Machine-learning estimates, not calculations

At the ML-HSE06 level, the boron–yttrium complex (B_Hf–Y_Hf) in m-HfO2 shows an E_b for B_Hf^{-} + Y_Hf^{-} → (B_Hf–Y_Hf)^{2-} (isolated defects minus complex) of 0.28 eV.